Estimates, from a fitted model

What's the ML-estimated Young modulus of Yb<sub>3</sub>NbS<sub>7</sub> [#225]? It's 103 gigapascals.
At room temperature the ML-estimated shear modulus of Tm3Ni3.2Cr0.8B4 is approximately 97 GPa.
# room-temperature ML-estimated elastic stiffness constant C11 for Cr0.7Fe0.3
value = '468 GPa'
ZrPd<sub>2</sub>Ge features an ML-estimated formation enthalpy of -0.9 eV/at..